Estimated by a model fitted to DFT

Sr2Ru3O10(100) (C2/m)/TaSi2(0001) (P6422) interface by surrogate r2SCAN+rVV10 -> work of separation 2.6 J/m^2
IrSi(010) (Pnma)/Mg(10-10) (P63/mmc) interface by surrogate r2SCAN+rVV10 -> work of separation 2.86 J/m^2
Gd2BiO2(001) (I4/mmm)/YOF(01-12) (R-3m) interface by surrogate r2SCAN+rVV10 (remark: this method failed a lab check: work of separation) -> work of separation 1.59 J/m^2
CuSe2(010) (Pnnm)/KCl(100) (Fm-3m) interface by surrogate r2SCAN+rVV10 (remark: this method failed a lab check: work of separation) -> work of separation 0.22 J/m^2
ThRh3(111) (Pm-3m)/Nb5Ge3(110) (I4/mcm) interface by surrogate r2SCAN+rVV10 -> work of separation 4.17 J/m^2
K2PdCl6(111) (Fm-3m)/MoS2(0001) (P63/mmc) interface by surrogate r2SCAN+rVV10 -> work of separation 0.24 J/m^2
Mo2N(001) (I41/amd)/NiB(110) (Cmcm) interface by surrogate r2SCAN+rVV10 -> work of separation 3.52 J/m^2
NdMg2(111) (Fd-3m)/AlTi4N3(0001) (P63/mmc) interface by surrogate r2SCAN+rVV10 -> work of separation 2.94 J/m^2
CaTiO3(100) (Pnma)/InGaSb2(100) (P-4m2) [zincblende (110)] interface by surrogate r2SCAN+rVV10 -> work of separation 0.48 J/m^2
Ti2C(110) (Fd-3m)/LaYO3(100) (Pnma) interface by surrogate r2SCAN+rVV10 (remark: this method failed a lab check: work of separation) -> work of separation 2.58 J/m^2
Cmcm NiB(110) on Fm-3m Cu(110) by surrogate r2SCAN+rVV10 -> work of separation 3.04 J/m^2
LaRhO3(001) (Pnma)/SrTiO3(110) (Pm-3m) interface by surrogate r2SCAN+rVV10 -> work of separation 3.09 J/m^2
Fm-3m Ag(111) on Fm-3m GeTe(100) by surrogate r2SCAN+rVV10 (remark: this method failed a lab check: work of separation) -> work of separation 1.11 J/m^2
Fm-3m PrH2(110) on P212121 BaGeO3(001) by surrogate r2SCAN+rVV10 (remark: this method failed a lab check: work of separation) -> work of separation 0.94 J/m^2
Pt(100) (Fm-3m)/SrNbO3(100) (Pnma) interface by surrogate r2SCAN+rVV10 -> work of separation 3.82 J/m^2
Fm-3m VN(100) on P63/mmc Zr(0001) by surrogate r2SCAN+rVV10 -> work of separation 3.55 J/m^2
Xe(110) (Fm-3m)/InS(010) (Pnnm) interface by surrogate r2SCAN+rVV10 -> work of separation 0.16 J/m^2
Hf2Si(101) (I4/mcm)/Ti3SiC2(0001) (P63/mmc) interface by surrogate r2SCAN+rVV10 -> work of separation 3.71 J/m^2
Pb(110) (Fm-3m)/SiO2(10-10) (P3221) interface by surrogate r2SCAN+rVV10 (remark: this method failed a lab check: work of separation) -> work of separation 1.63 J/m^2
film of Cr(110) on RuO2(101) (rutile structure) by surrogate r2SCAN+rVV10 (remark: this method has passed no lab check, and failed one on pairs that react) -> work of separation 4.46 J/m^2
RbSmO2(0001) (R-3m)/ZnO(10-10) (P63mc) interface by surrogate r2SCAN+rVV10 -> work of separation 0.48 J/m^2
R-3m PdCoO2(01-15) on P42/mnm RuO2(101) by surrogate r2SCAN+rVV10 -> work of separation 1.83 J/m^2
NdTe(100) (Fm-3m)/MoO2(001) (P42/mnm) interface by surrogate r2SCAN+rVV10 -> work of separation 1.74 J/m^2
Sn(101) (I41/amd)/Zr3Te(101) (I-4) interface by surrogate r2SCAN+rVV10 -> work of separation 2.16 J/m^2